Estimates for ideal, clean interfaces

estimated r²SCAN+rVV10 predicts that P63/mmc Pt2B(0001) on P21/c MoO2(100) has an ideal work of separation of 1.5 J/m².
estimated r²SCAN+rVV10 gives Pm-3m TmTl(100) on Pnma NiSi(001) an ideal work of separation of 3.5 J/m².
estimated r²SCAN+rVV10 gives Pnnm CrB4(001) on I4/mcm Mo5Si3(101) an ideal work of separation of 4.5 J/m².
estimated r²SCAN+rVV10 predicts that P63/mmc Hf(0001) on Cmc21 Si2N2O(110) (remark: this method failed a lab check: work of separation) has an ideal work of separation of 2.8 J/m².